F$_{S}$ in Au$_2$In$_2$Se$_3$S (space group No. 5) was studied in ML-r2SCAN with HSE06 band edges (remark: further charges may be stable), where its trap level E$_t$ − E$_v$ (+1/0) equals 1.3 eV. V$_{O}$ in Ba$_2$GaO$_3$F (space group No. 129) was studied in ML-HSE06 (remark: further charges may be stable), where its trap level E$_t$ − E$_v$ (+1/0) equals 2.6 eV.